Neural-network predictions for real and hypothetical materials (not simulated directly):

Task: estimate the ML-r2SCAN+rVV10 result for Y<sub>4</sub>GaTe<sub>2</sub>Se in P2/m, #10.
Answer: shear modulus 40 GPa

Q: What does ML-r²SCAN give for paired U-on-Sn and Sn-on-U antisites in La<sub>3</sub>PmU<sub>4</sub>Sn<sub>12</sub> in C2/m, #12 (charge: 0)?
A: The energy required to interchange two atoms on nearby lattice sites is 1.6 eV.

Q: What does ML-RPBE give for a (101)-oriented surface of TlCrGeSeS<sub>3</sub> in P-1, #2?
A: The H adsorption energy (RPBE) is 0.6 eV.

Q: What does ML-r2SCAN+rVV10 with HSE06 band edges give for the Mg<sub>2</sub>Si (111) (Fm-3m)/ZnTiO<sub>3</sub> (0001) (R-3) interface?
A: The ΔE<sub>v</sub> (film relative to the substrate) is 3.9 eV.